Estimates from a network trained on simulations for real and hypothetical materials:

amorphous Ge50As21S20Se9 by ML-r2SCAN+rVV10 (remark: a learned potential made the glass) → modulus of elasticity in tension 44.8 GPa
AmI₂F (Cm) by ML-r2SCAN+rVV10 → hole effective mass 2.92 mₑ
Cu₂TiSe₃ (C2/m), H in an interstitial position (Hᵢ) by ML-r2SCAN with HSE06 band edges (remark: further charges may be stable) → (-/0) acceptor level above the valence band 0.74 eV
Au₂Sc₂Sn (P4₂/nnm) by ML-r²SCAN → rigidity modulus 40.9 GPa
(010) Gd₂CuSi₂O₈ surface (Cm) by ML-RPBE → E_ads(C) from RPBE 4.23 eV
ErBi on Si(110) by ML-r2SCAN with HSE06 band edges (remark: this method failed a lab check; 4f levels left out) → electron injection barrier 0.54 eV
MgTaInRh (F-43m) by ML-r²SCAN → enthalpy of formation -0.13 eV atom⁻¹
Sr₂PbB₆O₁₂ (R-3c) by ML-r²SCAN → static dielectric constant ε0 9.3
Ho₂TiO₅ (Cmcm), H in an interstitial position (Hᵢ) by ML-HSE06 (remark: further charges may be stable; 4f levels left out) → (-/0) acceptor level above the valence band 4.27 eV
MnGeTeO₆ (P4₂nm), neutral missing O atom (VO), in the oxygen-rich limit by ML-r²SCAN → E_f 2.54 eV
Fm-3m holmium monosulfide (100)/P-6m2 tungsten mononitride (10-10) junction by ML-r2SCAN+rVV10 (remark: this method failed a lab check) → separation work 2.05 J m-2
crystalline aluminum nitride/amorphous hafnium oxide interface, interfacial oxygen 4.5 nm⁻² by ML-r²SCAN (remark: a learned potential made the glass) → ideal work of separation with unrelaxed surfaces 4.34 J m-2
As₅SnSe₂ (Pbam) by ML-r2SCAN+rVV10 → plasma frequency 2.50 eV
amorphous Ni51Nb34Hf15 oxide by ML-r²SCAN (remark: a learned potential made the glass) → total dielectric constant (electronic + ionic) 18.2
W (Im-3m), dilute Ga solute by ML-r²SCAN → enthalpy of dissolution of the solute from its elemental form 0.75 eV
single-layer phosphorene on a molybdenum(111) electrode by ML-r2SCAN+rVV10 with HSE06 band edges (remark: this method failed a lab check) → electron injection barrier 0.85 eV